Values estimated by a neural network for real and hypothetical materials (not calculations).

- YCu5Hg2Pt2 (space group Cmmm): ML-DFT (r2SCAN) enthalpy of formation -0.27 eV/atom
- interface between cobalt aluminide (110) and vanadium monoboride (111) (CrB structure): ML-r2SCAN+rVV10 (remark: this method failed a lab check) work of separation 4.37 J/m^2
- CoPd (space group R-3m, #166): ML-DFT (r2SCAN) plasma energy 6.76 eV
- 32.6Ta2O5–30.6GeO2–30.6WO3–6.2Nb2O5 glass (mol%): ML-DFT (r2SCAN) (remark: a learned potential made the glass) zero-frequency dielectric constant 13.3
- O-terminated diamond(110)/tungsten carbide interface: ML-r2SCAN with HSE06 band edges (remark: this method failed a lab check) n-type SBH 3.34 eV
- W2Fe21C6 (space group Fm-3m, #225): ML-DFT (r2SCAN) modulus of elasticity in shear 102 GPa
- CdS0.0625Se0.9375/InAs on GaSb(001): ML-HSE06+SOC (remark: this method failed a lab check) conduction band offset of the second layer with respect to the first layer -0.31 eV
- amorphous Hf83Mg17 oxide: ML-r2SCAN with HSE06's shift (remark: a learned potential made the glass; this method failed a lab check) estimated Tauc gap energy ET 5.55 eV
- Na3Y3Be3B6S10 (space group Cmcm, #63): ML-hybrid DFT (HSE06) estimated bandgap 1.40 eV
- CuW2S4 (space group C2/c, #15): ML-DFT (r2SCAN) bulk modulus 98 GPa
- FePdGa (space group P321, #150): ML-DFT (r2SCAN) plasma energy 3.91 eV
- amorphous Ti84Hf11Ge5 oxide: ML-r2SCAN+rVV10 (remark: a learned potential made the glass) ΔEf -3.27 eV/atom
- junction between In0.9375Ga0.0625P and ZnS0.5Se0.5 (substrate: GaAs(001)): ML-HSE06+SOC (remark: this method failed a lab check) valence band offset of the first layer with respect to the second layer 0.73 eV
- amorphous Ge20S41Se39: ML-r2SCAN+D3 (remark: a learned potential made the glass) estimated band gap excluding tail states 2.06 eV
- Ga3AlP4 (space group I-42m, #121), Zn interstitial defect (Zn_{i}): an ML model of the study of a defect (r2SCAN, against HSE06's band edges) (remark: further charges may be stable) defect formation energy at mid-gap under the most favorable growth conditions 2.68 eV
- Pm-3m ruthenium aluminide (100) on I4/mmm Ba4Sb2O(001): ML-r2SCAN+rVV10 (remark: this method failed a lab check) work of separation 2.12 J/m^2
- P6_3/mcm Hf5Al3N(10-10) on Fm-3m copper(110), coincidence cell 3: ML-r2SCAN+rVV10 (remark: this method failed a lab check) work of separation 3.45 J/m^2
- ZnZr2Se2(103) slab (space group I4/mmm, #139): ML-DFT (r2SCAN) specific surface energy 0.62 J/m^2
- NdY3S6 (space group P21/m): ML-DFT (r2SCAN) valence-band hole effective mass 0.76 m₀
- W host with Cd solute at T = 600 K: ML-DFT (r2SCAN) free energy of grain boundary segregation -1.45 eV
- RuGeSe(001) slab (space group P-1, #2): ML-r2SCAN+rVV10 ionization energy 5.07 eV
- Sr2Te(CBr2) (space group R-3m), Li on Sr's site, in the growth that favours it most: ML-r2SCAN with HSE06 band edges (remark: further charges may be stable) formation energy for EF in the middle of the band gap 0.78 eV
- CdZr(PO4)2 (space group C2/m, #12): ML-hybrid DFT (HSE06) estimated bandgap 5.50 eV
- Mg(0001) on BaO-ended BaZrO3(001) (cubic perovskite structure): ML-r2SCAN+rVV10 with HSE06 band edges n-type SBH 0.92 eV